# Predictions of a model fitted to DFT for real and hypothetical materials

Calculations on monoclinic Co₈Y₃ in #12 with ML-r2SCAN yield a lowest plasma frequency of 2.27 eV.
With ML-r2SCAN, we obtain for trigonal Co₈GaNiRh₂ in #156 a lowest plasma frequency of 4.40 eV.
With ML-r2SCAN, we obtain for monoclinic Ag₂Au₃Cu₄ in #12 a lowest plasma frequency of 7.34 eV.
Calculations on hexagonal Ir₂Rh₃Y in #191 with ML-r2SCAN yield a lowest plasma frequency of 4.64 eV.